Surrogate-model predictions for known or invented materials (not first-principles results).

Q: What does ML-r2SCAN give for monoclinic Hf2Ti4V2Ga2C3 (P2)?
A: The spectral position of the reflectivity minimum is 494 nm.

Q: What does ML-r2SCAN+rVV10 give for tetragonal SrPtSb (I4_1md)?
A: The spectral position of the reflectivity minimum is 551 nm.

Task: estimate the ML-r2SCAN result for Mg6Ni5Sn (Immm).
Answer: spectral position of the reflectivity minimum 517 nm

Q: What does ML-r2SCAN give for orthorhombic Ca2CuIn (Cmcm)?
A: The spectral position of the reflectivity minimum is 477 nm.

Task: estimate the ML-r2SCAN result for monoclinic YCaZnGe (Cm).
Answer: spectral position of the reflectivity minimum 552 nm

Q: What does ML-r2SCAN give for rhombohedral Y2Cr2Ni15 (R-3m)?
A: The spectral position of the reflectivity minimum is 488 nm.

Task: estimate the ML-r2SCAN+rVV10 result for RbAmS2 (R-3m).
Answer: spectral position of the reflectivity minimum 515 nm

Task: estimate the ML-r2SCAN result for rhombohedral BaNi2Cu (R-3m).
Answer: spectral position of the reflectivity minimum 556 nm

Q: What does ML-r2SCAN give for monoclinic Sr2BaSn2 (C2/m)?
A: The spectral position of the reflectivity minimum is 509 nm.

Q: What does ML-r2SCAN give for K3La6Al11Ga10Pt12 (I-4m2)?
A: The spectral position of the reflectivity minimum is 476 nm.

Task: estimate the ML-r2SCAN result for monoclinic Hf6N5O (C2/m).
Answer: spectral position of the reflectivity minimum 626 nm

Q: What does ML-r2SCAN give for tetragonal Ga5Co4In (P4/mmm)?
A: The spectral position of the reflectivity minimum is 465 nm.

Task: estimate the ML-r2SCAN result for orthorhombic Sm2Si2Ga (Immm).
Answer: spectral position of the reflectivity minimum 465 nm

Task: estimate the ML-r2SCAN result for orthorhombic ScMoAuAl (Pmmm).
Answer: spectral position of the reflectivity minimum 527 nm

Q: What does ML-r2SCAN give for tetragonal SrAgAl3 (I4mm)?
A: The spectral position of the reflectivity minimum is 485 nm.

Q: What does ML-r2SCAN give for hexagonal Ga2ZrAl (P6_3/mmc)?
A: The spectral position of the reflectivity minimum is 576 nm.

Task: estimate the ML-r2SCAN result for SrRhGeZn2 (I4mm).
Answer: spectral position of the reflectivity minimum 524 nm

Q: What does ML-r2SCAN give for tetragonal Ca2PtScIn4 (P4/mmm)?
A: The spectral position of the reflectivity minimum is 487 nm.

Q: What does ML-r2SCAN+rVV10 give for tetragonal La5Sb4As (I4/mmm)?
A: The spectral position of the reflectivity minimum is 575 nm.

Task: estimate the ML-r2SCAN result for SrPt2RhAu (P3m1).
Answer: spectral position of the reflectivity minimum 521 nm

Task: estimate the ML-r2SCAN result for hexagonal ScAu2Al3 (P6/mmm).
Answer: spectral position of the reflectivity minimum 511 nm

Task: estimate the ML-r2SCAN result for Pd3Se2 (R32).
Answer: spectral position of the reflectivity minimum 558 nm

Q: What does ML-r2SCAN give for tetragonal OPd2SnSb (P4/nmm)?
A: The spectral position of the reflectivity minimum is 489 nm.

Task: estimate the ML-r2SCAN result for Sr3LaAu4 (Immm).
Answer: spectral position of the reflectivity minimum 437 nm